Formula  Symmetry  Method  Interband contribution to ε2 at 5 eV
Y2MgRh4As3  P-6m2  ML-r²SCAN  7.40